Calculated results with some random noise added

Crystal, Symmetry, System, Method, Remark, Result
"crystalline InGaZnO4, with Ga and Zn ordered in rows", -, vacancy on the O sublattice next to N substituting for O, approximate HSE06, -, location of ε(+1/-1) above the valence band edge 3.29 eV
wurtzite AlN, -, B_Al substitution next to a vacant nitrogen site, approximate HSE06, B_Al–v_N can rearrange into a lower defect, binding energy in the neutral charge state 0.89 eV
β-Ga2O3, -, nearest-neighbor pair of a Cl_O substitution and Be replacing a Ga atom, approximate HSE06, -, +1/0 level relative to the VBM 1.16 eV
α-quartz SiO2, -, C on O's site next to interstitial F, approximate HSE06, C_O–F_i(-3) can rearrange into a lower defect; C_O–F_i(-3) may not be converged; C_O–F_i can rearrange into a lower defect, transition level above valence band (-1/-3) 6.35 eV
zinc-blende ZnSe, -, Al occupying one Zn site directly beside a single Cl atom replacing Se, approximate HSE06, -, binding energy (positive if they attract) (Fermi level at the valence band's top) -0.37 eV
HfZrO4, Pc, "Ti on Hf's site next to Y on Hf's site, an ordered alloy", approximate HSE06, -, pair binding energy (Ti_Hf(-2) + Y_Hf(-1) → Ti_Hf–Y_Hf(-3)) -0.56 eV
monoclinic HfO2, -, nearest-neighbor pair of a scandium atom occupying a hafnium site and barium substituting for hafnium, approximate HSE06, the host may rearrange around Ba_Hf–Sc_Hf(0); the host may rearrange around Ba_Hf–Sc_Hf(-1), thermodynamic charge transition level (0/-1) from the valence band 0.7 eV
ZnS, F-43m, "Na substituting Zn and migrating via a Zn vacancy carrying total charge -3, zinc-blende", approximate r2SCAN, "The guest and the vacancy have formal charges of one sign, so they may repel, and be kept together only by the definition; In r2SCAN a form with the empty site further from the guest, or the host further rearranged, lies up to 0.3 eV below the lowest compact form; The r2SCAN search in 216 sites also met a path whose top is at only about 0.9 eV", migration energy (in all three dimensions) 1.54 eV
orthorhombic Si2N2O, -, H at an interstitial site in the first coordination shell of one N atom in place of a host O atom, approximate HSE06, -, binding energy (positive if they attract) (N_O(-1) + H_i(-1) → N_O–H_i(-2)) -0.58 eV
monoclinic ZrO2, P21/c, Ge-on-Zr substitution paired with substitutional Sr on the Zr site at nearest-neighbour distance, approximate HSE06, the host may rearrange around Ge_Zr–Sr_Zr(+1); a lower state of Ge_Zr–Sr_Zr(+1) may be missing; the host may rearrange around Ge_Zr–Sr_Zr(0), ε(+1/0) referenced to the valence band edge 0.4 eV
Si3N4, P63/m, "Sb migration by the interstitial mechanism, β-phase, charge +1", approximate HSE06, -, migration barrier (along [0 0 1]) 0.24 eV
zinc-blende CdTe, F-43m, Ga on Cd's site next to a vacancy of Te, approximate HSE06, -, neutral complex dissociation energy 0.68 eV